Estimates for ideal, clean interfaces

PtSn2 (111) (Fm-3m)/ZrAl3 (001) (I4/mmm) interface
functional: ML-estimated r²SCAN+rVV10
work of separation: 1.69 J/m²